At the ML-HSE06 level, AgAl2SiS2F3 in P2, No. 3 shows an estimated Eg of 1.3 eV.

At the ML-HSE06 level, ordered Cs0.5Na0.5BCl4 in P-3, No. 147 shows an estimated Eg of 7.4 eV.

According to ML-HSE06, Sc2AlIn2MoPt in P4mm, No. 99 has an estimated Eg of 0.0 eV.

At the ML-HSE06 level, TlCdScCl6 in P312, No. 149 shows an estimated Eg of 4.4 eV.

According to ML-HSE06, Mg5Sc9Sb6Se8 in R-3m, No. 166 has an estimated Eg of 0.0 eV.

At the ML-HSE06 level, GeCl in R-3m, No. 166 shows an estimated Eg of 1.0 eV.

According to ML-HSE06, Cs2AgZn(SCN)5 in Pmn21 has an estimated Eg of 4.5 eV.

At the ML-PBE0 level, Pb(O2)2 in P-1 shows an estimated Eg of 2.5 eV.

At the ML-HSE06 level, Al2VCl8 in C2/c, No. 15 shows an estimated Eg of 4.6 eV.

According to ML-HSE06, InNbF6 in R-3, No. 148 has an estimated Eg of 3.9 eV.

At the ML-DD-r2SCANH with spin-orbit coupling level, K3GeAs3 in P-3c1, No. 165 shows an estimated Eg of 1.7 eV.

According to ML-HSE06, La11FeGa20O48 in F222, No. 22 has an estimated Eg of 4.1 eV.

According to ML-HSE06, scandium pyrogermanate in Fd-3m, No. 227 has an estimated Eg of 5.5 eV.

At the ML-HSE06 level, W2PaUO6 in R-3, No. 148 shows an estimated Eg of 0.8 eV.

According to ML-HSE06, Ni3Fe3O8 in Imma, No. 74 has an estimated Eg of 0.3 eV.

According to ML-HSE06, Li2SnTeO6 in P-31c, No. 163 has an estimated Eg of 4.5 eV.

According to ML-HSE06, MgFe2CuO8 in P2_1/c, No. 14 has an estimated Eg of 1.1 eV.

At the ML-HSE06 level, Fe8CoRh7F40 in P-1, No. 2 shows an estimated Eg of 0.9 eV.

At the ML-HSE06 level, AgBiSeS in Pnma, No. 62 shows an estimated Eg of 1.5 eV.

According to ML-HSE06, Cs3LaSb2Te6 in C2/m has an estimated Eg of 1.9 eV.

At the ML-HSE06 level, LaAuSnSeS2 in Cmcm, No. 63 shows an estimated Eg of 1.3 eV.

At the ML-HSE06 level, LaRuHfO6 in P-31c, No. 163 shows an estimated Eg of 2.8 eV.

According to ML-GW (G0W0 from r2SCAN), CdPtO2(OH)2 in C2/m, No. 12 has an estimated Eg of 3.4 eV.

At the ML-HSE06 level, Ca4Sb6O19 in I23 shows an estimated Eg of 3.7 eV.